Neural-network predictions

[ML-r2SCAN+D3] non-crystalline Se₄₃Ge₄₁Ga₁₁Si₅ (remark: a learned potential made the glass): estimated bandgap energy with band tails omitted = 1.44 eV
[ML-HSE] amorphous Sb95Ti5 oxide (remark: a learned potential made the glass): estimated bandgap with tail states = 3.43 eV
[ML-HSE] non-crystalline Ge₄₀Sb₃₂Se₂₈ (remark: a learned potential made the glass): estimated bandgap energy with band tails omitted = 1.35 eV
[ML-HSE] amorphous Si76Ti15Y9 oxynitride with 6% N (remark: a learned potential made the glass): estimated bandgap with tail states = 4.02 eV
[ML-r2SCAN+D3] non-crystalline Te₇₀S₁₃Si₉As₈ (remark: a learned potential made the glass): estimated bandgap energy with band tails omitted = 1.07 eV
[ML-HSE] non-crystalline Al₂O₃-MgO-SiO₂-La₂O₃ (molar ratio 20.8:36.2:29.5:13.4) (remark: a learned potential made the glass): estimated bandgap with tail states = 5.36 eV
[ML-r²SCAN] amorphous La60Si40 oxynitride with 19% N (remark: a learned potential made the glass): estimated bandgap with tail states = 3.36 eV
[ML-HSE] non-crystalline Al₂O₃-SiO₂-TiO₂ (molar ratio 39.9:50.3:9.8) (remark: a learned potential made the glass): estimated bandgap with tail states = 4.58 eV
[ML-HSE] non-crystalline SiO₂-Y₂O₃ (molar ratio 93:7) (remark: a learned potential made the glass): estimated bandgap with tail states = 6.09 eV
[ML-HSE] non-crystalline S₅₃Se₂₅Ta₁₃Ge₉ (remark: a learned potential made the glass): estimated bandgap energy with band tails omitted = 2.37 eV
[ML-r2SCAN+D3] non-crystalline Se₆₀Si₂₀Ga₁₄Ge₆ (remark: a learned potential made the glass): estimated bandgap energy with band tails omitted = 2.03 eV
[ML-r2SCAN+D3] non-crystalline Se₈₈Sb₁₂ (remark: a learned potential made the glass): estimated bandgap energy with band tails omitted = 1.31 eV